Estimated by a model fitted to DFT

1. monoclinic O$_2$Zr [P2$_1$/c], Vac$_{\mathrm{Zr}}$–Y$_{\mathrm{Zr}}$ center: ML-predicted HSE06 hybrid DFT (remark: shallow levels aren't counted) E(-/3-) - E$_{VBM}$ 2.14 eV
2. orthorhombic N$_2$OSi$_2$, Mo diffusing interstitially, charge state 0: ML-estimated r2SCAN meta-GGA migration barrier 0.65 eV